# Machine-learning estimates (not simulated directly)

| formula | method | remark | Φ_Bn [eV] |
|---|---|---|---|
| Ru₂P/ZnO(0001) | ML-r2SCAN with HSE06 band edges | this method failed a lab check | -0.21 |
| Zr₃In/Si(001), with segregated P | ML-r2SCAN with HSE06 band edges | this method failed a lab check | 0.27 |
| Ti₅Si₃/β-Ga₂O₃(001) | ML-r2SCAN with HSE06 band edges | this method failed a lab check | -0.03 |
| WSi₂/ZnO(0001) | ML-r2SCAN with HSE06 band edges | this method failed a lab check | -0.57 |
| Hf2Pd on BeTe(001) | ML-r2SCAN with HSE06 band edges | this method failed a lab check | 1.69 |
| PdBi₂/Si(001), with segregated Ca | ML-r2SCAN with HSE06 band edges | this method failed a lab check | 0.47 |
| PtPb₄/Ge(111) | ML-r2SCAN with HSE06 band edges | this method failed a lab check | 0.69 |
| HfNi2Ga on H-terminated diamond(110) | ML-r2SCAN with HSE06 band edges | this method failed a lab check | 4.91 |
| IrO₂/InAlAs₂(110) | ML-r2SCAN with HSE06 band edges | this method failed a lab check | 0.93 |
| TiSe/BP(001) | ML-r2SCAN with HSE06 band edges | this method failed a lab check | 1.10 |
| HfPd₃/AlN(000-1) | ML-r2SCAN with HSE06 band edges | this method failed a lab check | 2.50 |
| VNi3 on GaAs(001) | ML-r2SCAN with HSE06 band edges | this method failed a lab check | 0.68 |